Predictions of a model fitted to DFT for real and hypothetical materials (not first-principles results).

Calculations on Nd$_4$O$_{10}$Se$_4$TiZr$_3$ [I4/mmm] with ML-DFT (r2SCAN) yield a polaron mass for electrons of 1.84 m_e.

With ML-DFT (r2SCAN), we obtain for the (010) facet of FePt$_2$Rh [Imm2] an isotropic surface stress f (tensile positive) of 2.82 N/m.